Machine-learning estimates, not calculations

Q: What does surrogate r2SCAN+rVV10 give for WB (110) covered by Cu₃Au (111) (remark: this method has passed no lab check, and failed one on pairs that react)?
A: The separation work is 2.94 J m-2.

Task: estimate the surrogate r2SCAN+rVV10 result for fcc Pt (110) deposited on ilmenite-type CaSnO₃ (101̄4) (remark: this method failed a lab check: work of separation).
Answer: ideal work of separation (W_sep) 1.81 J m-2

Q: What does surrogate r2SCAN+rVV10 give for Fm-3m Au(111) on Cmcm Pd3Te2(110)?
A: The ideal work of separation (W_sep) is 1.81 J m-2.

Q: What does surrogate r2SCAN+rVV10 give for YAlO₃ (100) covered by Rh (001) (remark: this method failed a lab check: a work of adhesion's change between two substrates)?
A: The separation work is 1.64 J m-2.